Estimates from a network trained on simulations for real and hypothetical materials (not first-principles results).

Crystal & Functional & Remark & Barrier height ΦBn [eV] \\
\hline
orthorhombic Nb3B4(001) contact to cubic InAs(100) & ML-r²SCAN+rVV10 with HSE06 band edges & this method failed a lab check & -0.21 \\
cubic ErSb(100) contact to anti-Ruddlesden-Popper Ca4P2O(001) & ML-r²SCAN+rVV10 with HSE06 band edges & this method failed a lab check; 4f levels left out & 0.87 \\
MAX-phase Ti2GaN(0001) contact to rhombohedral KDyS2(0001) & ML-r²SCAN+rVV10 with HSE06 band edges & this method failed a lab check; 4f levels left out & 2.99 \\
monoclinic Ni3Sn4(100) contact to tetragonal Dy2O2Te(103) & ML-r²SCAN+rVV10 with HSE06 band edges & this method failed a lab check; 4f levels left out & 0.65 \\
Fd-3m TiW(111) [bcc (111)] on Cmcm BaPdS2(010) & ML-r²SCAN+rVV10 with HSE06 band edges & this method failed a lab check & 0.05 \\
tetragonal TiAl(110) contact to zircon-type YVO4(100) & ML-r²SCAN+rVV10 with HSE06 band edges & this method failed a lab check & 0.35 \\
Pm-3m RuAl(100) on Fm-3m RbCl(100) & ML-r²SCAN+rVV10 with HSE06 band edges & this method failed a lab check & 1.53 \\
hexagonal NdGa2(10-12) contact to tetragonal SrO2(001) & ML-r²SCAN+rVV10 with HSE06 band edges & this method failed a lab check; 4f levels left out & 1.58 \\
I4/mmm MoSi2(101) on Ia-3 Mg3P2(110) & ML-r²SCAN+rVV10 with HSE06 band edges & this method failed a lab check & 0.32 \\
α2-Ti3Al(10-10) contact to cubic RbCaF3(100) & ML-r²SCAN+rVV10 with HSE06 band edges & this method failed a lab check & 1.53 \\
orthorhombic RuB2(100) contact to rhombohedral LaAlO3(0001) & ML-r²SCAN+rVV10 with HSE06 band edges & this method failed a lab check & 1.27 \\
Fm-3m TiC(100) on Fm-3m SrF2(111) & ML-r²SCAN+rVV10 with HSE06 band edges & this method failed a lab check & 3.13 \\
antiperovskite Ti3InN(111) contact to cubic CdTe(110) & ML-r²SCAN+rVV10 with HSE06 band edges & this method failed a lab check & -0.11 \\
orthorhombic PtSi(100) contact to hexagonal CaAgAs(0001) & ML-r²SCAN+rVV10 with HSE06 band edges & this method failed a lab check & 0.34 \\
cubic PtSn2(111) contact to monoclinic Nb2O5(100) & ML-r²SCAN+rVV10 with HSE06 band edges & this method failed a lab check & 0.18 \\
L12 ThRh3(110) contact to double perovskite Ca3WO6(10-1) & ML-r²SCAN+rVV10 with HSE06 band edges & this method failed a lab check & 0.92 \\
body-centered tetragonal In(110) contact to tetragonal Bi2O2Se(103) & ML-r²SCAN+rVV10 with HSE06 band edges & this method failed a lab check & -0.53 \\
cubic LaB6(111) contact to cubic GeTe(111) & ML-r²SCAN+rVV10 with HSE06 band edges & this method failed a lab check & 0.22 \\
orthorhombic PtGe2(110) contact to cubic BeS(110) & ML-r²SCAN+rVV10 with HSE06 band edges & this method failed a lab check & 1.69 \\
hexagonal NbN(10-10) contact to orthorhombic BaTiO3(100) & ML-r²SCAN+rVV10 with HSE06 band edges & this method failed a lab check & 0.76 \\
trigonal Sb2Te(0001) contact to cubic SrN2O6(100) & ML-r²SCAN+rVV10 with HSE06 band edges & this method failed a lab check & 0.69 \\
bcc Mo(100) contact to rhombohedral InGaZnO4(11-20) & ML-r²SCAN+rVV10 with HSE06 band edges & this method failed a lab check & -0.06 \\
β-Mo2N(001) contact to cubic GaP(111)B & ML-r²SCAN+rVV10 with HSE06 band edges & this method failed a lab check & 1.37 \\
CrB-type NiB(010) contact to orthorhombic ScAlN2(010) [wurtzite (10-10)] & ML-r²SCAN+rVV10 with HSE06 band edges & this method failed a lab check & 2.47 \\
hexagonal Pm(0001) contact to cubic GaP(110) & ML-r²SCAN+rVV10 with HSE06 band edges & this method failed a lab check; 4f levels left out & 1.17 \\
rhombohedral Ti2O3(0001) contact to cubic RbH(100) & ML-r²SCAN+rVV10 with HSE06 band edges & this method failed a lab check & 0.45 \\
hexagonal WB2(0001) contact to orthorhombic BaSi2O5(100) & ML-r²SCAN+rVV10 with HSE06 band edges & this method failed a lab check & 4.80 \\
orthorhombic HfSi(001) contact to monoclinic ZnSiO3(110) & ML-r²SCAN+rVV10 with HSE06 band edges & this method failed a lab check & 1.53 \\
bcc W(110) contact to orthorhombic Sc2Te3(001) & ML-r²SCAN+rVV10 with HSE06 band edges & this method failed a lab check & 0.13 \\
cubic LuPd(110) contact to trigonal GeO2(10-10) & ML-r²SCAN+rVV10 with HSE06 band edges & this method failed a lab check & 0.67 \\
rhombohedral Ti5Al2C3(0001) contact to monoclinic HfZrO4(10-2) [ferroelectric hafnia (210)] & ML-r²SCAN+rVV10 with HSE06 band edges & this method failed a lab check & 0.96 \\
cubic SrMg(100) contact to orthorhombic BiF3(100) & ML-r²SCAN+rVV10 with HSE06 band edges & this method failed a lab check & 1.27 \\